Estimates, from a fitted model

# ML-estimated lattice constant a [Å]; ML-estimated Young's modulus E [GPa]; ML-estimated formation enthalpy [eV/atom]; ML-estimated Debye temperature [K]
MgYCu4 (space group F-43m): 7.08 110 -0.23 320
CaAl4Sb2O12 (space group I4/m): 8.26 250 -2.8 650
Sr3Y3Sb4 (space group I-43d, #220): 8.63 75 -1.1 230
Mn3Sn0.1Zn0.9C (space group Pm-3m): 4.106 200 -0.11 460
NbCd (space group P4/mmm, #123): 2.907 150 0.07 300
Ir5SiB2 (space group I4/mcm, #140): 6.226 260 -0.32 310
InC5Si (space group P4/mmm): 3.895 140 0.43 450
NdAlFe4 (space group P6/mmm, #191): 5.937 130 -0.16 350
CrRh2Pb (space group I4/mmm): 5.265 150 -0.17 240
Rb6InTe4Br (space group P63mc, #186): 11.60 19 -1.2 130
Si0.9Pt0.1 (space group Fd-3m, #227): 9.21 160 -0.11 470
ErFeAsO (space group P4/nmm, #129): 3.829 120 -1.9 300
Rb2NaAl3Cl12 (space group R-3m, #166): 8.62 14 -2.0 180
Ir0.75Ru0.25O2 (space group P42/mnm, #136): 4.736 260 -0.9 450
ZnCo4NiO8 (space group Fd-3m, #227): 8.86 190 -1.4 520
Mn3NbCo3Ni3 (space group Fm-3m, #225): 5.432 190 -0.17 400
Gd0.2Sb0.8 (space group P63/mmc, #194): 5.986 62 -0.51 190
MnMg (space group Pm-3m, #221): 3.534 80 0.01 360
Hf0.94Pt0.0046Nb0.1494Ta0.906 (space group P4/mmm, #123): 3.317 110 -0.05 170
HgMnVF6 (space group P42nm, #102): 6.37 57 -2.7 280
Nd2Ti2W2O3 (space group I4/mmm, #139): 4.493 200 -1.9 340
LuFe1.67Ni0.33Si2 (space group I4/mmm, #139): 3.894 200 -0.64 400
Ti1.0637Si0.0443Fe1.222Sb (space group F-43m, #216): 6.32 170 -0.45 360
Y2Pt0.72Ni11.28P7 (space group P-6, #174): 9.70 190 -0.8 400